{"compound": "Pd₅In₃ in contact with CdZnTe₂ (001)", "method": "ML-r²SCAN", "interfacial energy [J/m²]": 0.75}
{"compound": "ScNi₂ in contact with SiGe (001)", "method": "ML-r²SCAN", "interfacial energy [J/m²]": -0.11}
{"compound": "TaC in contact with AlP (110)", "method": "ML-r²SCAN", "interfacial energy [J/m²]": 1.24}
{"compound": "Ni2Ge on Si(110)", "method": "ML-r²SCAN", "interfacial energy [J/m²]": 0.25}
{"compound": "ZrCr₂ in contact with Si (001)", "method": "ML-r²SCAN", "interfacial energy [J/m²]": -0.16}
{"compound": "ScGa₂ in contact with 3C-SiC (001)", "method": "ML-r²SCAN", "interfacial energy [J/m²]": 1.80}
{"compound": "Zr₂Ga in contact with ZnSe (110)", "method": "ML-r²SCAN", "interfacial energy [J/m²]": -0.15}
{"compound": "Y₅Si₃ in contact with 6H-SiC (000-1)", "method": "ML-r²SCAN", "interfacial energy [J/m²]": 1.55}
{"compound": "NbIr in contact with ZnO (10-10)", "method": "ML-r²SCAN", "interfacial energy [J/m²]": 0.60}
{"compound": "Ti₃Pt₅ in contact with Ge (001)", "method": "ML-r²SCAN", "interfacial energy [J/m²]": 0.82}
{"compound": "YSb on c-BN(001)", "method": "ML-r²SCAN", "interfacial energy [J/m²]": 3.45}
{"compound": "Nb₂Se in contact with ZnO (0001)", "method": "ML-r²SCAN", "interfacial energy [J/m²]": -1.43}
{"compound": "TaNi₃ in contact with BeTe (110)", "method": "ML-r²SCAN", "interfacial energy [J/m²]": 1.33}
{"compound": "NbRh₃ in contact with β-Ga₂O₃ (001)", "method": "ML-r²SCAN", "interfacial energy [J/m²]": 1.76}
{"compound": "PtGe on O-terminated diamond(001)", "method": "ML-r²SCAN", "interfacial energy [J/m²]": -0.89}
{"compound": "TiB₂ in contact with InP (001)", "method": "ML-r²SCAN", "interfacial energy [J/m²]": 1.88}